| Formula | Space group | Method | Result |
|---|---|---|---|
| Mo3N2 | P6322 | ML-r2SCAN | mean atomic volume 11.1 Å³/atom |
| KPtSnBi2 | P2 | ML-r2SCAN | cohesive energy 3.25 eV per atom |
| LaCeO2Se | P3m1 | ML-r2SCAN shifted to the HSE06 gap | threshold energy for direct absorption of 1 per micrometer 2.69 eV |
| LaSi4Zn8 | I4/mmm | ML-r2SCAN | mass per unit volume 5.98 g/cm3 |